# A fitted model's guesses for materials that may not exist (not calculations)

Task: estimate the ML-r2SCAN result for SiO2/HfO2 (amorphous, oxide dipole layer with La/B = 75/25) (remark: a learned potential made the glass; this method failed a lab check; the HfO2 is largely crystalline).
Answer: threshold shift -0.548 V

Task: estimate the ML-r2SCAN result for amorphous SiO2/HfO2 with an oxide layer of 75% W and 25% Ti (remark: a learned potential made the glass; this method failed a lab check; the HfO2 is largely crystalline).
Answer: threshold shift -0.191 V

Q: What does ML-r2SCAN give for amorphous SiO2/HfO2 with an oxide layer of 75% Dy and 25% Li (remark: a learned potential made the glass; this method failed a lab check; the HfO2 is largely crystalline)?
A: The threshold shift is -0.568 V.

Task: estimate the ML-r2SCAN result for SiO2/HfO2 (amorphous, oxide dipole layer with Ga/Y = 75/25) (remark: a learned potential made the glass; this method failed a lab check; the HfO2 is largely crystalline).
Answer: threshold shift -0.034 V

Task: estimate the ML-r2SCAN result for amorphous SiO2/HfO2 with an oxide layer of 75% Ag and 25% In (remark: a learned potential made the glass; this method failed a lab check; the HfO2 is largely crystalline).
Answer: threshold shift -0.812 V

Task: estimate the ML-r2SCAN result for SiO2/HfO2 (amorphous, oxide dipole layer with Ca/P = 50/50) (remark: a learned potential made the glass; this method failed a lab check; the HfO2 is largely crystalline).
Answer: threshold shift -0.561 V

Q: What does ML-r2SCAN give for amorphous SiO2/HfO2 with an oxide layer of 50% B and 50% Ti (remark: a learned potential made the glass; this method failed a lab check; the HfO2 is largely crystalline)?
A: The threshold shift is -0.112 V.

Task: estimate the ML-r2SCAN result for amorphous SiO2/HfO2 with an oxide layer of 50% Th and 50% Ti (remark: a learned potential made the glass; this method failed a lab check; the HfO2 is largely crystalline).
Answer: threshold shift -0.218 V

Q: What does ML-r2SCAN give for SiO2/HfO2 (amorphous, oxide dipole layer with Sc/B = 75/25) (remark: a learned potential made the glass; this method failed a lab check; the HfO2 is largely crystalline)?
A: The threshold shift is -0.127 V.

Task: estimate the ML-r2SCAN result for SiO2/HfO2 (amorphous, oxide dipole layer with Tc/W = 75/25) (remark: a learned potential made the glass; this method failed a lab check; the HfO2 is largely crystalline).
Answer: threshold shift -0.196 V

Q: What does ML-r2SCAN give for amorphous SiO2/HfO2 with an oxide layer of U, at 3.6×10¹⁴ cations/cm² (remark: a learned potential made the glass; this method failed a lab check; the HfO2 is largely crystalline)?
A: The threshold shift is -0.257 V.

Q: What does ML-r2SCAN give for SiO2/HfO2 (amorphous, oxide dipole layer with Sn/Zr = 75/25) (remark: a learned potential made the glass; this method failed a lab check; the HfO2 is largely crystalline)?
A: The threshold shift is -0.057 V.